Estimates from a network trained on simulations for real and hypothetical materials (not simulated directly).

compound  symmetry  system  method  result
defect chalcopyrite HgAl2Te4  -  T = 300 K  ML-r²SCAN+rVV10  isotopically pure lattice thermal conductivity 1.92 W/(m K)
orthorhombic La2CaTi3Pd6Sb6  Fdd2  temperature: 300  ML-DFT-r2SCAN  mean lattice thermal conductivity with one isotope of each element at 300 K by the Boltzmann equation in r2SCAN 1.85 W/(m K)
orthorhombic Ba3PAs  Pnma  T = 300 K  ML-DFT-r2SCAN  isotopically pure lattice thermal conductivity 0.82 W/(m K)
Li2TiN2  Cmc21  -  ML-DFT-r2SCAN  mean lattice thermal conductivity with one isotope of each element at 300 K by the Boltzmann equation in r2SCAN 15.1 W/(m K)
monoclinic CsSiAsTe  C2  temperature: 300  ML-DFT-r2SCAN  mean lattice thermal conductivity with one isotope of each element at 300 K by the Boltzmann equation in r2SCAN 0.55 W/(m K)
tetragonal MgHg2Cd2Te5  I-4m2  T = 300 K  ML-r²SCAN+rVV10  isotopically pure lattice thermal conductivity 0.67 W/(m K)
tetragonal FrZn2GaTe4  P4mm  T = 300 K  ML-DFT-r2SCAN  isotopically pure lattice thermal conductivity 1.17 W/(m K)
hexagonal Y3BeScS7  P6_3  T = 300 K  ML-DFT-r2SCAN  isotopically pure lattice thermal conductivity 2.24 W/(m K)